## amorphous Ga22Te4S27Se47
ML-r2SCAN+D3 results
remark: a learned potential made the glass
energy of formation: -0.3 eV atom⁻¹

## Si₀.₇₆Al₀.₁₅Sc₀.₀₉O₁.₈₈ glass
ML-DFT (r2SCAN) results
remark: a learned potential made the glass
energy of formation: -3.0 eV atom⁻¹

## Ge₀.₄₆Te₀.₁₇Se₀.₃₇ glass
ML-r2SCAN+D3 results
remark: a learned potential made the glass
energy of formation: -0.1 eV atom⁻¹

## amorphous Si61La34Ti5 oxynitride with 24% N
ML-DFT (r2SCAN) results
remark: a learned potential made the glass
energy of formation: -2.7 eV atom⁻¹

## Si₀.₆₂La₀.₂₄Al₀.₀₈Sc₀.₀₆O₁.₈₁ glass
ML-DFT (r2SCAN) results
remark: a learned potential made the glass
energy of formation: -3.2 eV atom⁻¹

## amorphous Si61Sr39 oxide
ML-DFT (r2SCAN) results
remark: a learned potential made the glass
energy of formation: -3.1 eV atom⁻¹

## YGeAlOxNy glass (Y:Ge:Al = 43:29:28, O:N = 82:18)
ML-DFT (r2SCAN) results
remark: a learned potential made the glass
energy of formation: -2.8 eV atom⁻¹

## amorphous Ga42S58
ML-r2SCAN+D3 results
remark: a learned potential made the glass
energy of formation: -0.8 eV atom⁻¹

## amorphous As16Se84
ML-r2SCAN+D3 results
remark: a learned potential made the glass
energy of formation: 0.1 eV atom⁻¹

## Ga₀.₃₇Ge₀.₂Si₀.₁₆As₀.₀₇S₀.₂ glass
ML-r2SCAN+D3 results
remark: a learned potential made the glass
energy of formation: -0.3 eV atom⁻¹

## amorphous Sn72S17Y11 oxide
ML-DFT (r2SCAN) results
remark: a learned potential made the glass
energy of formation: -2.1 eV atom⁻¹

## amorphous Sb28Ge26Se46
ML-r2SCAN+D3 results
remark: a learned potential made the glass
energy of formation: -0.1 eV atom⁻¹

## Mg₀.₄₉Al₀.₃₇Si₀.₁₄O₁.₃₂₅ glass
ML-DFT (r2SCAN) results
remark: a learned potential made the glass
energy of formation: -3.0 eV atom⁻¹

## Ga₀.₀₉Ge₀.₁₆Si₀.₁₈Se₀.₅₇ glass
ML-r2SCAN+D3 results
remark: a learned potential made the glass
energy of formation: -0.3 eV atom⁻¹

## amorphous Si72Y28 oxynitride with 9% N
ML-DFT (r2SCAN) results
remark: a learned potential made the glass
energy of formation: -3.0 eV atom⁻¹

## Mg₀.₆₁Al₀.₃₄Si₀.₀₅O₁.₂₂ glass
ML-DFT (r2SCAN) results
remark: a learned potential made the glass
energy of formation: -2.9 eV atom⁻¹

## GeMgOxNy glass (Ge:Mg = 82:18, O:N = 68:32)
ML-DFT (r2SCAN) results
remark: a learned potential made the glass
energy of formation: -1.7 eV atom⁻¹

## non-crystalline (Al2O3)0.287(SiO2)0.529(Y2O3)0.184
ML-DFT (r2SCAN) results
remark: a learned potential made the glass
energy of formation: -3.2 eV atom⁻¹

## SiSrOxNy glass (Si:Sr = 91:9, O:N = 78:22)
ML-DFT (r2SCAN) results
remark: a learned potential made the glass
energy of formation: -2.5 eV atom⁻¹

## amorphous Si43La41Sc16 oxynitride with 23% N
ML-DFT (r2SCAN) results
remark: a learned potential made the glass
energy of formation: -2.9 eV atom⁻¹

## amorphous Ge28Al6S66
ML-r2SCAN+D3 results
remark: a learned potential made the glass
energy of formation: -0.4 eV atom⁻¹

## amorphous Si16Ge13As71
ML-r2SCAN+D3 results
remark: a learned potential made the glass
energy of formation: -0.1 eV atom⁻¹

## Al₀.₆₂Si₀.₂₆La₀.₁₂O₁.₆₃ glass
ML-DFT (r2SCAN) results
remark: a learned potential made the glass
energy of formation: -3.2 eV atom⁻¹

## amorphous Sr69Si27Cr4 oxynitride with 5% N
ML-DFT (r2SCAN) results
remark: a learned potential made the glass
energy of formation: -3.0 eV atom⁻¹